Machine-learning estimates, not calculations

4H-SiC, As-on-C substitution immediately neighbouring one Be atom in an interstitial position | estimated HSE06 (remark: shallow levels aren't counted) | thermodynamic +3/+1 level above the valence band: 1.41 eV
polar orthorhombic HfO2, S_O substitution next to W on the Hf site | estimated HSE06 (remark: shallow levels aren't counted) | transition level above valence band (+4/+2): 1.49 eV
α-Al2O3, Al on O's site next to Y on Al's site | ML-predicted HSE06 | association energy for Al_O(+5) + Y_Al(0) → Al_O–Y_Al(+5): 1.13 eV
m-ZrO2, carbon atom occupying an oxygen site next to a Mo_Zr substitution | ML-HSE06 (remark: shallow levels aren't counted) | ε(+6/+4) above the valence band maximum: 2.19 eV